Machine-learning estimates, not calculations

ML-estimated r²SCAN+rVV10 predicts that Mo2N(001)/tetragonal PbTiO3(210) (remark: this method failed a lab check: work of separation) has an ideal work of separation of 2.22 J/m2.
ML-estimated r²SCAN+rVV10 predicts that Er(0001)/Au(110) has an ideal work of separation of 3.79 J/m2.
ML-estimated r²SCAN+rVV10 predicts that fcc Co(110)/Cu2O(111) (remark: this method failed a lab check: work of separation) has an ideal work of separation of 2.46 J/m2.
ML-estimated r²SCAN+rVV10 gives MoN(10-11)/HfTe5(021) an ideal work of separation of 1.36 J/m2.
ML-estimated r²SCAN+rVV10 gives Ni(111)/lithium niobate-structured LiTaO3(10−10) (remark: this method failed a lab check: a work of adhesion's change between two substrates) an ideal work of separation of 1.46 J/m2.
ML-estimated r²SCAN+rVV10 gives Li(111)/TbZn(111) an ideal work of separation of 1.7 J/m2.
ML-estimated r²SCAN+rVV10 predicts that P-62m Pd2Si(0001) on Pm-3m LaMg(111) has an ideal work of separation of 2.89 J/m2.
ML-estimated r²SCAN+rVV10 gives RbLaSe2(11-20)/Li2CeP2(10-11) an ideal work of separation of 0.71 J/m2.
ML-estimated r²SCAN+rVV10 gives TiC(100)/KLaS2(0001) (remark: this method failed a lab check: work of separation) an ideal work of separation of 0.31 J/m2.
ML-estimated r²SCAN+rVV10 gives Y2C(0001)/PrMg2(100) an ideal work of separation of 1.73 J/m2.
ML-estimated r²SCAN+rVV10 gives Rh(001) on VB(101) (CrB structure) (remark: this method has passed no lab check, and failed one on pairs that react) an ideal work of separation of 5.16 J/m2.
ML-estimated r²SCAN+rVV10 predicts that Pm-3m YMg(110) on P-421c Pd4S(100) has an ideal work of separation of 4.07 J/m2.
ML-estimated r²SCAN+rVV10 gives Hf5Te4(100)/SrRuO3(100) an ideal work of separation of 1.99 J/m2.
ML-estimated r²SCAN+rVV10 predicts that Tc(0001)/HfSi2(001) has an ideal work of separation of 4.35 J/m2.
ML-estimated r²SCAN+rVV10 gives AgAlTe2(110)/ErNiSb(110) an ideal work of separation of 1.42 J/m2.
ML-estimated r²SCAN+rVV10 predicts that Sr2Si(100)/hexagonal MoTe2(0001) has an ideal work of separation of 0.63 J/m2.
ML-estimated r²SCAN+rVV10 gives YPt2(111)/ZrMo2(111) an ideal work of separation of 4.96 J/m2.
ML-estimated r²SCAN+rVV10 predicts that Co2MnSi(211)/tetragonal YSi2(001) has an ideal work of separation of 3.45 J/m2.
ML-estimated r²SCAN+rVV10 predicts that Hf3Ge2(111)/NdOCl(001) (remark: this method failed a lab check: work of separation) has an ideal work of separation of 0.74 J/m2.
ML-estimated r²SCAN+rVV10 predicts that TiSi2(010) [Cmcm]/YGa2(0001) has an ideal work of separation of 3.14 J/m2.
ML-estimated r²SCAN+rVV10 predicts that Zr5Si3(0001)/Ti2AlN(0001) has an ideal work of separation of 4.26 J/m2.
ML-estimated r²SCAN+rVV10 gives WN(10-10)/VP(10-10) an ideal work of separation of 0.57 J/m2.
ML-estimated r²SCAN+rVV10 predicts that ZnAl2O4(100)/SnSe2(0001) has an ideal work of separation of 0.3 J/m2.
ML-estimated r²SCAN+rVV10 predicts that NbB(001)/ErAs(100) has an ideal work of separation of 2.16 J/m2.